Estimates, from a fitted model

ML-estimated enthalpy of formation ΔH_f [eV/atom]:
DySb<sub>3</sub>: -0.64
H<sub>2</sub>O<sub>5</sub>PbSe: -1.0
ZrAg<sub>2</sub>PtS<sub>4</sub>: -0.80
AgSn: -0.01
MnH₁₀SeO₉: -1.1
Mn<sub>7</sub>Ni<sub>2</sub>: -0.14
V<sub>5</sub>Mn: -0.09
Si<sub>3</sub>Ti<sub>2</sub>: -0.65